{"formula": "tetragonal LiYPdGe2", "sg": "I-4m2", "xc": "ML-DFT-r2SCAN", "plasma energy in r2SCAN [eV]": 4.34}
{"formula": "monoclinic YSc3Se6", "sg": "P21/m", "xc": "ML-DFT-r2SCAN", "hole mass [m_e]": 0.55}
{"formula": "hexagonal HfMnCa6", "sg": "P63/mmc", "xc": "ML-DFT-r2SCAN", "predicted band gap [eV]": 0.00}
{"formula": "monoclinic Hf4Mn3Co", "sg": "P2/m", "xc": "ML-DFT-r2SCAN", "plasma frequency [eV]": 2.57}
{"formula": "Pt3OF5", "sg": "P41", "xc": "ML-DFT-r2SCAN", "mean electron effective mass [m_e]": 6.4}
{"formula": "rhombohedral GeTe (11-20) deposited on LaTe (100)", "xc": "ML-r2SCAN+rVV10", "remark": "this method failed a lab check", "work of separation [J/m²]": 1.10}
{"formula": "amorphous 37.9La2O3–62.1TiO2 (mol%)", "xc": "ML-r2SCAN+rVV10", "remark": "a learned potential made the glass", "Young's modulus [GPa]": 92}
{"formula": "orthorhombic Au3B2Zn", "sg": "Cmmm", "xc": "ML-DFT-r2SCAN", "plasma frequency [eV]": 5.62}